Surrogate-model predictions

Crystal, Symmetry, System, Functional, Remark, Result
HfO2, Pca21, Ti on Hf's site next to interstitial Fe, ML-predicted HSE06, -, binding energy (positive if they attract) (Ti_Hf(0) + Fe_i(+2) → Ti_Hf–Fe_i(+2)) 0.54 eV
Y2O3, Ia-3, "vanadium migration by the interstitial mechanism, bixbyite, charge +1", ML-estimated HSE06 hybrid DFT, -, migration barrier 1.87 eV
C, Fd-3m, "extra, interstitial Be atom beside a Re atom occupying a C site", ML-estimated HSE06, shallow levels aren't counted, transition level above valence band (0/-1) 4.82 eV
4H-SiC, -, complex of F substituting for C and F at a C site, ML-estimated HSE06, shallow levels aren't counted, ε(+4/+2) above the valence band maximum 0.7 eV
wurtzite BeO, P63mc, In on Be's site next to S on O's site, surrogate HSE06, shallow levels aren't counted, transition level for +2/+1 relative to the VBM 0.62 eV
zinc-blende GaAs, -, Si_Ga-Mn_i complex, ML-HSE06, -, charge-neutral pair binding energy 0.19 eV
rutile GeO2, P42/mnm, Si_O-Ti_Ge pair, surrogate HSE06, shallow levels aren't counted, (+1/0) level measured from the valence band maximum 2.2 eV
rutile SnO2, -, nearest-neighbour pair of the Ni interstitial and the N-on-O substitution, ML-predicted HSE06, shallow levels aren't counted, energy of the +3/+2 transition above the valence band top 0.26 eV
α-Al2O3, -, complex of Fe at an Al site and a Fe atom occupying an Al site, ML-predicted HSE06, shallow levels aren't counted, ε(-1/-2) referenced to the valence band edge 4.77 eV
HfZrO4, Pc, "Ag_Hf-Y_Hf complex, an ordered alloy", surrogate HSE06, shallow levels aren't counted, (-3/-4) level measured from the valence band maximum 1.96 eV
diamond-cubic Ge, Fd-3m, "complex of an extra, interstitial Li atom and an extra, interstitial N atom", surrogate HSE06, -, binding energy when E_F lies at the valence band's top 0.32 eV
α-quartz SiO2, -, Al on the Si sublattice and an extra Li atom between lattice sites on neighbouring sites, estimated HSE06, -, binding energy (positive if they attract) (Al_Si(-1) + Li_i(-1) → Al_Si–Li_i(-2)) -0.27 eV
cuprite Cu2O, -, substitutional As on the Cu site adjacent to I substituting for O, ML-estimated HSE06, -, binding energy with the Fermi level at mid-gap 0.62 eV
bulk 2H-MoS2, -, Ge replacing a Mo atom beside Ca in place of one Mo atom, ML-HSE06, -, complex binding energy for total charge 0 0.78 eV
tetragonal SrTiO3, -, Ba at a site normally held by Sr adjacent to one Ni atom in place of a host Sr atom, ML-HSE06, shallow levels aren't counted, -1/-2 charge-state transition energy above the VBM 3.21 eV
CuAu-I ordered InGaAs2, P-4m2, "complex of substitutional Nb on the In sublattice and Zn replacing a Ga atom, an ordered alloy", estimated HSE06, shallow levels aren't counted, ε(+1/-1) referenced to the valence band edge 0.56 eV